Surrogate-model predictions

A complex of an interstitial N atom and an interstitial N atom (N_i–N_i) in baddeleyite-type hafnium(IV) oxide was studied in ML-estimated hybrid DFT (HSE06) (remark: shallow levels aren't counted), where its transition level ε(−2/−4) measured from the VBM equals 4.1 eV. A complex of Ta substituting for Zr and C substituting for O (Ta_Zr–C_O) in hafnium zirconate (HfZrO4) (Pc, monoclinic) (chemically ordered alloy) was studied in ML-predicted hybrid DFT (HSE06), where its binding energy of the complex for neutral defects (positive if bound) equals 2.43 eV. Within ML-estimated hybrid DFT (HSE06), Be on In's site next to interstitial Be in bixbyite In2O3 (Ia-3) is found to have a binding energy of the complex for Be_In^{-1} + Be_i^{+2} → (Be_In-Be_i)^{+1} (positive if bound) of 1.78 eV. Within ML-predicted hybrid DFT (HSE06), a complex of F substituting for P and Cd substituting for In (F_P–Cd_In) in zinc-blende indium monophosphide (F-43m, cubic) is found to have a binding energy of the complex for Cd_In^{-1} + F_P^{+2} → (Cd_In-F_P)^{+1} (positive if bound) of 1.12 eV. Within ML-hybrid DFT (HSE06), a complex of Ti substituting for Mg and K substituting for Mg (Ti_Mg–K_Mg) in rock-salt magnesium monoxide (remark: shallow levels aren't counted) is found to have a transition level ε(+1/0) measured from the VBM of 3.62 eV. Within ML-predicted hybrid DFT (HSE06), a complex of a Sn vacancy and Zr substituting for Sn (V_Sn–Zr_Sn) in cassiterite (tin(IV) oxide) is found to have a binding energy of the complex for Zr_Sn^{0} + V_Sn^{-3} → (Zr_Sn-V_Sn)^{-3} (positive if bound) of 1.11 eV. A vacancy of Ga next to interstitial K in zinc-blende GaAs (F-43m) was studied in ML-predicted hybrid DFT (HSE06) (remark: shallow levels aren't counted), where its transition level ε(−1/−2) measured from the VBM equals 0.19 eV. Within ML-hybrid DFT (HSE06), a complex of S substituting for O and C substituting for O (S_O–C_O) in corundum (aluminum(III) oxide) (remark: shallow levels aren't counted) is found to have a transition level ε(+3/+2) measured from the VBM of 1.93 eV. Within ML-predicted hybrid DFT (HSE06), a complex of an interstitial vanadium atom and As substituting for Hf in zircon-type hafnium(IV) silicate (remark: shallow levels aren't counted) is found to have a transition level ε(+4/+2) measured from the VBM of 1.82 eV. A complex of P substituting for O and Al substituting for Sc (P_O–Al_Sc) in cubic scandium sesquioxide (Ia-3, cubic) was studied in estimated hybrid DFT (HSE06) (remark: shallow levels aren't counted), where its transition level ε(+1/−1) measured from the VBM equals 2.84 eV. Within estimated hybrid DFT (HSE06), Ag on Si's site next to interstitial F in diamond cubic Si (Fd-3m) is found to have a binding energy of the complex for neutral defects (positive if bound) of 1.47 eV. Within ML-DFT (r2SCAN), Co_i migration in gallium mononitride (GaN) (P63mc, hexagonal) (wurtzite, +3 charge state) is found to have a migration barrier of 1.98 eV. Within ML-predicted hybrid DFT (HSE06), F on P's site next to interstitial H in zinc-blende GaP (F-43m) is found to have a binding energy of the complex for F_P^{0} + H_i^{+1} → (F_P-H_i)^{+1} (positive if bound) of 2.04 eV. A complex of interstitial O and an interstitial Fe atom (O_i–Fe_i) in indium gallium zinc oxide (InGaZnO4) (P2/m, monoclinic) (chemically ordered alloy) was studied in surrogate hybrid DFT (HSE06), where its binding energy of the complex for Fe_i^{+1} + O_i^{0} → (Fe_i-O_i)^{+1} (positive if bound) equals 0.66 eV. Bi migration by the interstitial mechanism in TiO2 (I41/amd) (anatase, charge +3) was studied in ML-estimated DFT (r2SCAN), where its migration barrier equals 1.49 eV. Within surrogate hybrid DFT (HSE06), a complex of an interstitial Fe atom and C substituting for Zn (Fe_i–C_Zn) in sphalerite zinc telluride is found to have a binding energy of the complex for C_Zn^{0} + Fe_i^{0} → (C_Zn-Fe_i)^{0} (positive if bound) of 0.7 eV. P migration by the interstitial mechanism in Cu2O (Pn-3m) (cuprite, charge +5) was studied in ML-estimated DFT (r2SCAN), where its migration barrier equals 1.35 eV. A complex of As substituting for S and Ag substituting for Zn (As_S–Ag_Zn) in zinc-blende ZnS was studied in ML-estimated hybrid DFT (HSE06), where its binding energy of the complex for Ag_Zn^{-1} + As_S^{-1} → (Ag_Zn-As_S)^{-2} (positive if bound) equals -0.55 eV. A complex of an interstitial H atom and an interstitial Cr atom (H_i–Cr_i) in h-boron nitride was studied in estimated hybrid DFT (HSE06), where its binding energy of the complex for Cr_i^{+1} + H_i^{0} → (Cr_i-H_i)^{+1} (positive if bound) equals 3.19 eV. Cu on Ga's site next to Zn on Ga's site in beta-Ga2O3 (C2/m) was studied in estimated hybrid DFT (HSE06) (remark: shallow levels aren't counted), where its transition level ε(+1/0) measured from the VBM equals 0.76 eV. Within surrogate DFT (r2SCAN), Co_i migration in cadmium(II) telluride (CdTe) (F-43m, cubic) (zinc-blende, neutral) is found to have a migration barrier of 0.32 eV. Within surrogate hybrid DFT (HSE06), a complex of Ti substituting for Zn and Si substituting for Zn (Ti_Zn–Si_Zn) in wurtzite zinc monoxide (P63mc, hexagonal) is found to have a binding energy of the complex for Si_Zn^{+2} + Ti_Zn^{+2} → (Si_Zn-Ti_Zn)^{+4} (positive if bound) of -1.7 eV. Within ML-predicted hybrid DFT (HSE06), a complex of Cu substituting for W and As substituting for Se (Cu_W–As_Se) in 2H-tungsten(IV) selenide (remark: shallow levels aren't counted) is found to have a transition level ε(−1/−2) measured from the VBM of 0.88 eV. Within ML-DFT (r2SCAN), C-vacancy-assisted migration of C-site Bi in carborundum (SiC) (F-43m, cubic) (3C, -2 charge state) is found to have a migration barrier of 5.14 eV.